Estimates for ideal, clean interfaces

We ran ML-r2SCAN+rVV10 on face-centered cubic Rh(110) with an orthorhombic HfTe₅(010) overlayer and found that its work of separation (WoS) is 2 J/m².

When NaCl-type LiI(111) with a body-centered cubic Nb(110) overlayer is calculated with ML-r2SCAN+rVV10 (remark: this method failed a lab check: work of separation), the work of separation (WoS) is 0.6 J/m².

When Pnma CaSnO3(100) on P4/nmm TmOI(001) is calculated with ML-r2SCAN+rVV10, the work of separation (WoS) is 0.3 J/m².

We ran ML-r2SCAN+rVV10 on CsCl-type YbPd(111) with a tetragonal NbP(001) overlayer and found that its work of separation (WoS) is 3 J/m².

We ran ML-r2SCAN+rVV10 on tetragonal PdHg(111) with a tetragonal CuAl₂(101) overlayer and found that its work of separation (WoS) is 3 J/m².

We ran ML-r2SCAN+rVV10 on P-421m AgYTe2(101) on P63/mmc LaSeF(0001) and found that its work of separation (WoS) is 1.1 J/m².

We ran ML-r2SCAN+rVV10 on tetragonal AgAlS₂(110) with a face-centered cubic Pt(100) overlayer (remark: this method failed a lab check: work of separation) and found that its work of separation (WoS) is 2.1 J/m².

We ran ML-r2SCAN+rVV10 on Rh(111) on NiSi(111) (MnP structure) (remark: this method has passed no lab check, and failed one on pairs that react) and found that its interfacial cleavage energy is 4.7 J/m².